CoTe in P4/nmm | ML-r²SCAN+rVV10 | real dielectric function ε_1(633 nm): 0.8
Ac₅Cu₄Rh₄O₄F₂ in I4/mmm | ML-DFT-r2SCAN | real dielectric function ε_1(633 nm): 5.8
Mg₂PdH₂ in Immm | ML-DFT-r2SCAN | real dielectric function ε_1(633 nm): -4.0
Ca₂Pd₇GaP₃ in I4̄m2 | ML-DFT-r2SCAN | real dielectric function ε_1(633 nm): -4.3
Y₃Al₃In₃NiPd₂ in C2 | ML-DFT-r2SCAN | real dielectric function ε_1(633 nm): -0.3
Bi₂TaGe in I4/mmm | ML-DFT-r2SCAN | real dielectric function ε_1(633 nm): -5.0
Pt₅CoGa₆ in Cmmm | ML-DFT-r2SCAN | real dielectric function ε_1(633 nm): -1.9
AgBiSe2 in I41/amd | ML-DFT-r2SCAN | real dielectric function ε_1(633 nm): 7.1
Hf₂Ti₂Ga₁₈SiPd in P4/n | ML-DFT-r2SCAN | real dielectric function ε_1(633 nm): -6.2
Ba₂Ag₅Ga₄ in Fmmm | ML-DFT-r2SCAN | real dielectric function ε_1(633 nm): -7.6
Mg₁₂PdCd₃ in P4/mmm | ML-DFT-r2SCAN | real dielectric function ε_1(633 nm): -29.1
La3Cu4Ga4 in Immm | ML-DFT-r2SCAN | real dielectric function ε_1(633 nm): -3.9